Machine-learning estimates, not calculations

Sc2O3 (space group Ia-3), vanadium migration by the interstitial mechanism, bixbyite, charge +3
functional: estimated r2SCAN
migration barrier: 1.91 eV

3C-SiC, migration of the Mg_Si–V_Si pair, 2+ charge state
functional: surrogate HSE06
migration barrier: 5.68 eV

corundum Al2O3, migration of the Zn_Al–V_Al pair, 3- charge state
functional: ML-estimated r2SCAN
migration barrier: 2.45 eV

orthorhombic Si2N2O, Cu diffusing interstitially, 2+ charge state
functional: surrogate HSE06
migration barrier: 0.42 eV

bulk 2H-MoS2, Ni diffusing interstitially, 2+ charge state
functional: surrogate r2SCAN
migration barrier: 1.09 eV

rock-salt MgO, Al diffusing interstitially, 1- charge state
functional: ML-predicted r2SCAN
migration barrier: 1.24 eV

zinc-blende CdTe, He diffusing interstitially, neutral charge state
functional: ML-estimated r2SCAN
migration barrier: 0.56 eV

wurtzite ZnO, P diffusing interstitially, 1- charge state
functional: ML-estimated r2SCAN
migration barrier: 1.08 eV